Surrogate-model predictions

FePt (001)/InSb (110) junction by estimated r2SCAN+rVV10 (remark: this method failed a lab check: work of separation) -> work per unit area to separate the interface into two free surfaces 2.6 J m⁻²
Ti3Al (10-10)/MoP (10-10) junction by estimated r2SCAN+rVV10 -> work per unit area to separate the interface into two free surfaces 4.28 J m⁻²
PtSb (10-10)/CdSnP2 (110) junction by estimated r2SCAN+rVV10 (remark: this method failed a lab check: work of separation) -> work per unit area to separate the interface into two free surfaces 1.34 J m⁻²
CuPd(110) on ZnTiO3(0001) (ilmenite structure) by estimated r2SCAN+rVV10 (remark: this method failed a lab check: a work of adhesion's change between two substrates) -> reversible work per unit area to separate the interface into two free surfaces 1.23 J m⁻²
Ta (110)/FeSi-structured CoSi (110) interface by estimated r2SCAN+rVV10 (remark: this method has passed no lab check, and failed one on pairs that react) -> reversible work per unit area to separate the interface into two free surfaces 4.2 J m⁻²
Co2FeAl (100)/Sb2Se3 (100) junction by estimated r2SCAN+rVV10 (remark: this method failed a lab check: work of separation) -> work per unit area to separate the interface into two free surfaces 2.52 J m⁻²
ScAl3 (110)/SrNbO3 (010) junction by estimated r2SCAN+rVV10 -> work per unit area to separate the interface into two free surfaces 2.18 J m⁻²
monoclinic MoTe2 (001)/ZnWO4 (111) junction by estimated r2SCAN+rVV10 (remark: this method failed a lab check: work of separation) -> work per unit area to separate the interface into two free surfaces 0.32 J m⁻²
HoAs (100)/HfGe2 (010) junction by estimated r2SCAN+rVV10 -> work per unit area to separate the interface into two free surfaces 1.53 J m⁻²
TiIr3 (111)/tetragonal MoO2 (100) junction by estimated r2SCAN+rVV10 -> work per unit area to separate the interface into two free surfaces 2.72 J m⁻²
AuSn4 (010)/Ta5B6 (010) junction by estimated r2SCAN+rVV10 -> work per unit area to separate the interface into two free surfaces 2.18 J m⁻²
tetragonal MoO2 (100)/Bi2Se3 (0001) junction by estimated r2SCAN+rVV10 (remark: this method failed a lab check: work of separation) -> work per unit area to separate the interface into two free surfaces 0.2 J m⁻²
VIr3 (110)/RbAgO (110) junction by estimated r2SCAN+rVV10 (remark: this method failed a lab check: work of separation) -> work per unit area to separate the interface into two free surfaces 1.64 J m⁻²
RuO2 (110)/LaRu2 (100) junction by estimated r2SCAN+rVV10 -> work per unit area to separate the interface into two free surfaces 3.59 J m⁻²
HoN (100)/Si (111) junction by estimated r2SCAN+rVV10 -> work per unit area to separate the interface into two free surfaces 1.94 J m⁻²
Mg(0001) on K-ended KMgF3(001) (cubic perovskite structure) by estimated r2SCAN+rVV10 (remark: this method failed a lab check: a work of adhesion's change between two substrates) -> reversible work per unit area to separate the interface into two free surfaces 0.24 J m⁻²
Ir (111)/Hf2Ge (211) junction by estimated r2SCAN+rVV10 -> work per unit area to separate the interface into two free surfaces 5 J m⁻²
TaN (10-11) [P-6m2]/ZrSe2 (0001) junction by estimated r2SCAN+rVV10 (remark: this method failed a lab check: work of separation) -> work per unit area to separate the interface into two free surfaces 1.8 J m⁻²
TbZn (110)/Pb (111) junction by estimated r2SCAN+rVV10 -> work per unit area to separate the interface into two free surfaces 1.54 J m⁻²
NdGaO3 (001)/Ba4Sb2O (001) junction by estimated r2SCAN+rVV10 -> work per unit area to separate the interface into two free surfaces 0.94 J m⁻²
PdGa (100)/Nb4N5 (001) junction by estimated r2SCAN+rVV10 -> work per unit area to separate the interface into two free surfaces 1.69 J m⁻²
Ti5Te4 (110)/SrMg2N2 (0001) junction by estimated r2SCAN+rVV10 (remark: this method failed a lab check: work of separation) -> work per unit area to separate the interface into two free surfaces 0.78 J m⁻²
Cu6Sn5 (100)/KNdTe2 (10-14) junction by estimated r2SCAN+rVV10 (remark: this method failed a lab check: work of separation) -> work per unit area to separate the interface into two free surfaces 0.66 J m⁻²
Na (110)/rock salt-structured HfN (001) interface by estimated r2SCAN+rVV10 (remark: this method has passed no lab check, and failed one on pairs that react) -> reversible work per unit area to separate the interface into two free surfaces 0.81 J m⁻²
YIr2 (111)/Pd (100) junction by estimated r2SCAN+rVV10 -> work per unit area to separate the interface into two free surfaces 4.29 J m⁻²
HoTl (110)/YCuO2 (10-10) junction by estimated r2SCAN+rVV10 (remark: this method failed a lab check: work of separation) -> work per unit area to separate the interface into two free surfaces 1.52 J m⁻²
Fe3O4 (110)/LaLuO3 (100) junction by estimated r2SCAN+rVV10 (remark: this method failed a lab check: work of separation) -> work per unit area to separate the interface into two free surfaces 2.45 J m⁻²
Ca(001) on Al2O3(0001) (corundum structure) by estimated r2SCAN+rVV10 (remark: this method failed a lab check: a work of adhesion's change between two substrates) -> reversible work per unit area to separate the interface into two free surfaces 1.78 J m⁻²
Pd3S (001)/Y2BiO2 (101) junction by estimated r2SCAN+rVV10 -> work per unit area to separate the interface into two free surfaces 1.84 J m⁻²
Ac (110)/ScAl3 (100) junction by estimated r2SCAN+rVV10 -> work per unit area to separate the interface into two free surfaces 1.86 J m⁻²
TaSi2 (10-11)/Nb2C (100) junction by estimated r2SCAN+rVV10 -> work per unit area to separate the interface into two free surfaces 4.3 J m⁻²
CoSi (100)/BaSnF6 (11-20) junction by estimated r2SCAN+rVV10 (remark: this method failed a lab check: work of separation) -> work per unit area to separate the interface into two free surfaces 0.37 J m⁻²